Calculated results with some random noise added

[approximate HSE06] polar orthorhombic HfO2, single Zr atom replacing Hf with Ta occupying one Hf site as its nearest neighbour: ε(-1/-3) measured down from the conduction band edge = 0.87 eV